| Compound | Theory | Remark | Ideal work of separation [J m⁻²] |
|---|---|---|---|
| bilayer LuLiP2Te6 | ML-r2SCAN+rVV10 | this method failed a lab check | 0.273 |
| bilayer ScSe3 | ML-r2SCAN+rVV10 | this method failed a lab check | 0.380 |
| bilayer AgI | ML-r2SCAN+rVV10 | this method failed a lab check | 0.240 |
| bilayer Sr2FeO3Cl | ML-r2SCAN+rVV10 | this method failed a lab check | 0.349 |
| bilayer Li2Ru(OH)6 | ML-r2SCAN+rVV10 | this method failed a lab check | 0.619 |
| bilayer TeOBr | ML-r2SCAN+rVV10 | this method failed a lab check | 0.259 |
| bilayer NiIn2Se4 | ML-r2SCAN+rVV10 | this method failed a lab check | 0.290 |
| bilayer AlGeTe3 | ML-r2SCAN+rVV10 | this method failed a lab check | 0.249 |
| bilayer VGeTe3 | ML-r2SCAN+rVV10 | this method failed a lab check | 0.299 |
| bilayer ThTe2 | ML-r2SCAN+rVV10 | this method failed a lab check | 0.255 |
| bilayer Zr2Se3 | ML-r2SCAN+rVV10 | this method failed a lab check | 0.352 |
| bilayer InSiS3 | ML-r2SCAN+rVV10 | this method failed a lab check | 0.242 |